Estimates, from a fitted model

For each compound: ML-estimated highest phonon frequency [THz]; ML-estimated fusion temperature [K]; ML-estimated volume per atom [Å³ per atom]
Ba6Mg3SiW3O20 is 26.2, 2037, 13.12
Ag2Se3O9 is 26.0, 594, 14.18
W2S7 is 15.9, 917, 22.3
Ge10Tl6Al3 is 8.43, 558, 24.2
Ca12Cu17O29 is 18.6, 1563, 11.95
Br4K2MoO2 is 25.9, 626, 27.0
Pd0.44Zr0.56SiO4 is 31.9, 1823, 12.52
CuH4Sr2(FS2)2 is 68.8, 802, 15.98
CuH4Ca2(ClO2)2 is 85.5, 908, 12.38
Hf3SiC2 is 19.4, 2973, 14.26
KTiC2 is 40.1, 1579, 17.97
CsSrVO4 is 27.0, 1558, 18.03
PdSe2Br is 7.90, 701, 24.3
CsNaWO4 [F-43m] is 27.8, 1070, 19.49
CuAsS2 is 11.2, 767, 19.07
BiIr2 is 5.90, 1596, 17.66